Estimates for ideal, clean interfaces

Task: estimate the estimated r2SCAN+rVV10 result for tetragonal PaAs2(001) on top of orthorhombic Ru5Si3(100).
Answer: work of separation 3.06 J/m2

Task: estimate the estimated r2SCAN+rVV10 result for Fm-3m YH2(111) on R-3m PdCoO2(01-12).
Answer: work of separation 2.65 J/m2

Task: estimate the estimated r2SCAN+rVV10 result for monoclinic NbTe2(20-1) on top of trigonal BaMg2P2(0001) (remark: this method failed a lab check: work of separation).
Answer: work of separation 0.56 J/m2

Q: What does estimated r2SCAN+rVV10 give for cubic HfRu(100) on top of body-centered tetragonal In(110)?
A: The work of separation is 3.68 J/m2.

Task: estimate the estimated r2SCAN+rVV10 result for hexagonal Pt2Ge(10-10) on top of δ-Ni2Si(100).
Answer: work of separation 3.98 J/m2

Task: estimate the estimated r2SCAN+rVV10 result for Pb(001) on Ta-ended Ta2N(10−11) (ε-Fe2N structure) (remark: this method has passed no lab check, and failed one on pairs that react).
Answer: work of separation 2.7 J/m2

Task: estimate the estimated r2SCAN+rVV10 result for Ni(111) on top of B-terminated Ta2B(001) (remark: this method has passed no lab check, and failed one on pairs that react).
Answer: work of separation 4.76 J/m2

Q: What does estimated r2SCAN+rVV10 give for tetragonal FeNi(100) on top of α-V2C(110)?
A: The work of separation is 4.68 J/m2.

Task: estimate the estimated r2SCAN+rVV10 result for cuprite Cu2O(111) on top of trigonal La2O3(0001).
Answer: work of separation 1.35 J/m2

Task: estimate the estimated r2SCAN+rVV10 result for rhombohedral Cs2O(0001) on top of cubic SrF2(111).
Answer: work of separation 0.22 J/m2

Q: What does estimated r2SCAN+rVV10 give for cubic Pd3Sn(111) on top of cubic K2Se(111) (remark: this method failed a lab check: work of separation)?
A: The work of separation is 0.68 J/m2.

Task: estimate the estimated r2SCAN+rVV10 result for cubic YB12(110) on top of cubic C(110) (remark: this method failed a lab check: work of separation).
Answer: work of separation 5.53 J/m2